# A fitted model's guesses for known or invented materials (not calculations)

| formula | theory | remark | result |
|---|---|---|---|
| F4̄3m GaSb(110)/C2/c SrSiO₃(111̄) junction | ML-r²SCAN+rVV10 with HSE06 band edges | - | valence-band edge of GaSb above that of SrSiO₃ 4.34 eV |
| Cmc21 Ca3Ti2O7(110) on P63/mmc WSe2(0001) | ML-r²SCAN+rVV10 with HSE06 band edges | - | valence-band edge of Ca₃Ti₂O₇ above that of WSe₂ -1.85 eV |
| F4̄3m GaP(110)/P3̄m1 Sm₂O₂Se(011̄1) junction | ML-r²SCAN+rVV10 with HSE06 band edges | 4f levels left out | valence-band edge of GaP above that of Sm₂O₂Se 0.57 eV |
| I4/mmm Ba₂ZrO₄(001)/P4̄3m Cu₃TaTe₄(100) junction | ML-r²SCAN+rVV10 with HSE06 band edges | - | valence-band edge of Ba₂ZrO₄ above that of Cu₃TaTe₄ -0.90 eV |
| Fm-3m CaO(100) on F-43m InP(110) | ML-r²SCAN+rVV10 with HSE06 band edges | - | valence-band edge of CaO above that of InP -1.46 eV |
| R-3m Ca2AsI(10-14) on C2/m As2Te3(201) | ML-r²SCAN+rVV10 with HSE06 band edges | - | valence-band edge of Ca₂AsI above that of As₂Te₃ 0.19 eV |
| P212121 Ag2SiO3(001) on Fm-3m LiF(100) | ML-r²SCAN+rVV10 with HSE06 band edges | - | valence-band edge of Ag₂SiO₃ above that of LiF 3.55 eV |
| Pn3̄m Ag₂O(110)/P2₁/m ZrS₃(001) junction | ML-r²SCAN+rVV10 with HSE06 band edges | - | valence-band edge of Ag₂O above that of ZrS₃ 1.07 eV |
| I4̄ ZnAl₂Se₄(001)/Fm3̄m BaO(100) junction | ML-r²SCAN+rVV10 with HSE06 band edges | - | valence-band edge of ZnAl₂Se₄ above that of BaO 0.45 eV |
| I4/mmm Ba₄As₂O(101)/P6₃/mmc BN(0001) junction | ML-r²SCAN+rVV10 with HSE06 band edges | - | valence-band edge of Ba₄As₂O above that of BN 4.06 eV |
| Immm RbO(011) on Fm-3m LiCl(100) | ML-r²SCAN+rVV10 with HSE06 band edges | - | valence-band edge of RbO above that of LiCl 5.20 eV |
| Fm3̄m PbS(100)/P4₂/nmc ZrO₂(101) junction | ML-r²SCAN+rVV10 with HSE06 band edges | - | valence-band edge of PbS above that of ZrO₂ 3.22 eV |
| Fm3̄m SrO(100)/Cmc2₁ Bi₂SiO₅(100) junction, fit 4 | ML-r²SCAN+rVV10 with HSE06 band edges | - | valence-band edge of SrO above that of Bi₂SiO₅ 0.17 eV |
| I4̄2d CdSiAs₂(110)/R3m ZrCl₂(0001) junction | ML-r²SCAN+rVV10 with HSE06 band edges | - | valence-band edge of CdSiAs₂ above that of ZrCl₂ -0.66 eV |
| P2₁/m TiS₃(101̄)/P2₁/m HfSe₃(001) junction | ML-r²SCAN+rVV10 with HSE06 band edges | - | valence-band edge of TiS₃ above that of HfSe₃ 0.16 eV |
| Pnnm RuP2(010) on P-3m1 Pd3P2S8(0001) | ML-r²SCAN+rVV10 with HSE06 band edges | - | valence-band edge of RuP₂ above that of Pd₃P₂S₈ 0.88 eV |